Surrogate-model predictions

Formula	Method	Remark	Result
film of Nb3Te4 (10-10) on lithium (100)	ML-predicted r2SCAN+rVV10	-	work of interfacial separation 1.41 J/m^2
film of IrGe4 (0001) on magnesium diboride (0001)	ML-predicted r2SCAN+rVV10	-	work of interfacial separation 3.27 J/m^2
film of SrTiN2 (001) on Li2PdO2 (001)	ML-predicted r2SCAN+rVV10	-	work of interfacial separation 1.42 J/m^2
film of potassium iodide (100) on silver chloride (100)	ML-predicted r2SCAN+rVV10	-	work of interfacial separation 0.38 J/m^2
film of TbMg (100) on TiRu (111)	ML-predicted r2SCAN+rVV10	-	work of interfacial separation 3.64 J/m^2
film of Pt3Ge (101) on VNi3 (112)	ML-predicted r2SCAN+rVV10	-	work of interfacial separation 4.16 J/m^2
P-3m1 SiTe2(0001) on Fm-3m LaTe(100)	ML-predicted r2SCAN+rVV10	-	work of interfacial separation 1.52 J/m^2
Pm-3m Ti3AlC(100) on I4/mcm SrS2(112)	ML-predicted r2SCAN+rVV10	this method failed a lab check: work of separation	work of interfacial separation 2.62 J/m^2
P63/mmc Ti3AlC2(0001) on 6H SiC(0001)B	ML-predicted r2SCAN+rVV10	this method failed a lab check: work of separation	work of interfacial separation 6.17 J/m^2
I4/mmm TiH2(101) on P-3m1 Cs2PtC2(11-20)	ML-predicted r2SCAN+rVV10	this method failed a lab check: work of separation	work of interfacial separation 0.88 J/m^2
CuPd(110) on LaScO3(010) (orthorhombic perovskite structure)	ML-predicted r2SCAN+rVV10	this method failed a lab check: a work of adhesion's change between two substrates	work of separation (WoS) 1.37 J/m^2
film of magnesium tantalate (101) on titanium dioxide (110) [P42/mnm]	ML-predicted r2SCAN+rVV10	-	work of interfacial separation 0.4 J/m^2